| Formula | Symmetry | System | Functional | Remark | Result |
|---|---|---|---|---|---|
| ScNbCN | R3m | (11-20) surface | ML-r2SCAN meta-GGA | - | vacuum work function 3.16 eV |
| BaAl4As2O12 | I4/m, no. 87 | - | ML-r2SCAN+U | - | modulus of rigidity 91 GPa |
| Sb3Te2S | P-3m1, no. 164 | - | ML-HSE06+D3 | - | estimated energy gap 0.00 eV |
| K2C2O4 | P2_1/c, no. 14 | N on the O site | ML-HSE06 hybrid DFT | further charges may be stable | transition level ε(+/0) measured from the VBM 2.57 eV |
| YbGd5Y2N8 | I4/mmm, no. 139 | neutral N-site vacancy, in the nitrogen-rich limit | ML-r2SCAN meta-GGA | - | formation energy E_f 2.02 eV |
| Ba0.5Pb0.5Hf0.75Sn0.25O3/LaScO3 on LaScO3(001) | - | - | an ML model of a dielectric-dependent hybrid + SOC | this method failed a lab check | CBO (LaScO3 relative to Ba0.5Pb0.5Hf0.75Sn0.25O3) 1.54 eV |
| Hf in Al at 600 K | - | - | ML-r2SCAN meta-GGA | - | grain boundary segregation free energy -0.33 eV |
| amorphous titanium aluminum oxynitride (Al/(Ti+Al) = 0.44, N/(N+O) = 0.12) | - | - | ML-r2SCAN+rVV10 | a learned potential made the glass | elastic modulus (E) 151 GPa |
| Ba2Al2Se5 | Aea2 | - | ML-r2SCAN meta-GGA | - | estimated energy gap 2.93 eV |
| CsTaN2 | R3m, no. 160 | - | ML-r2SCAN meta-GGA | - | r2SCAN-calculated ε_inf 5.75 |
| amorphous Fe47Co29B24 | - | - | ML-r2SCAN meta-GGA | a learned potential made the glass; the modulus is about 15% above a fully relaxed glass's | elastic modulus (E) 188 GPa |
| LiTl3Co2Cl8 | P-3m1, no. 164 | - | ML-r2SCAN+U+rVV10 | - | formation energy -1.18 eV/atom |
| P4mm BaTiO3(110) on F-43m GaP(110) | - | - | ML-r2SCAN+rVV10 with HSE06 band edges | - | VBO (BaTiO3 relative to GaP) -3.15 eV |
| (001)-oriented O2BaAu4 surface | Immm, no. 71 | - | ML-r2SCAN meta-GGA | - | vacuum work function 4.80 eV |
| Ba2TcMoO6 | Fm-3m, no. 225 | - | ML-HSE06 hybrid DFT | - | electronic dielectric constant 6.71 |
| (102)-oriented ZrNiRhPd surface | Pmmm, no. 47 | - | ML-r2SCAN meta-GGA | - | vacuum work function 4.24 eV |
| K(110) on ZnWO4(010) (wolframite structure) | - | - | ML-r2SCAN+rVV10 | this method failed a lab check | work of separation (WoS) 0.76 J/m2 |
| interface between Ni3Sn4 and diamond(111) | - | - | ML-r2SCAN meta-GGA | - | interface energy per unit area 3.67 J/m2 |
| two-layer TeAu2Se4 slab | - | - | ML-r2SCAN+rVV10 | this method failed a lab check | interlayer separation energy 0.346 J/m2 |
| Sb(0001) on Hf-ended SrHfO3(101) (orthorhombic perovskite structure) | - | - | ML-r2SCAN+rVV10 with HSE06 band edges | - | n-SBH 3.44 eV |
| Sr8As5Cl | I-4, no. 82 | - | ML-G0W0 with spin-orbit coupling | - | estimated energy gap 2.20 eV |
| amorphous Sb0.16Te0.66Se0.18 | - | - | ML-r2SCAN+rVV10 | a learned potential made the glass | density (d) 5.66 g/cm3 |
| Na3CsCu2O6 | C2/m, no. 12 | - | ML-r2SCAN meta-GGA | - | r2SCAN-calculated ε_inf 4.64 |
| Ba2B2O5 | P21/c | - | ML-HSE06 hybrid DFT | - | electronic dielectric constant 2.75 |